Calculated results with some random noise added

approximate hybrid DFT (HSE06) predicts that the complex formed by substitutional C on the N site and substitutional Sn on the Ga site (CN–SnGa) in α-GaN has a (0/+1) defect level above the top of the valence band of 0.13 eV.

approximate hybrid DFT (HSE06) predicts that Al on Hf's site next to F on O's site in monoclinic HfO2 (P21/c) has a (0/+1) defect level above the top of the valence band of 0.31 eV.

approximate hybrid DFT (HSE06) predicts that Ti on Hf's site next to interstitial H in HfZrO4 (Pc) (an ordered alloy) has a (-3/-2) defect level above the top of the valence band of 5.46 eV.

approximate hybrid DFT (HSE06) predicts that the complex formed by substitutional Ca on the Al site and substitutional F on the O site (CaAl–FO) in sapphire (Al$_{2}$O$_{3}$) has a (+1/+2) defect level above the top of the valence band of 0.3 eV.